formula	symmetry	system	theory	remark	result
HfTeSe4	#10	F(Te)	ML-r²SCAN with HSE06 band edges	further charges may be stable	charge-state transition level (1+/0) referenced to the VBM 0.23 eV
ordered Mg0.75Cd0.25Se	#215	-	ML-r2SCAN meta-GGA	-	bulk modulus B 49.9 GPa
S4H4N4Cl2	#14	-	ML-HSE06 hybrid DFT	-	predicted E_gap 3.31 eV
CoInCdSe4	#82	(100) slab	ML-r²SCAN+rVV10	-	surface energy 0.55 J m-2